ZnSeO4 [#63], (010) slab, from the bulk band edges / ML-r2SCAN meta-GGA / valence band maximum below the vacuum level: 8.97 eV
Y(0001) on BaO-ended BaTiO3(001) (cubic perovskite structure) / ML-r2SCAN+rVV10 with HSE06 band edges / barrier height ΦBn: 0.03 eV
GaCuOS [#166], O-on-S antisite defect (O_S), defect formation energy minimized over growth conditions / ML-r2SCAN with HSE06 band edges (remark: further charges may be stable) / defect formation energy at mid-gap: 0.62 eV
η-V3Zr3N, (111) slab / ML-r2SCAN meta-GGA / H adsorption energy (r2SCAN): -1.38 eV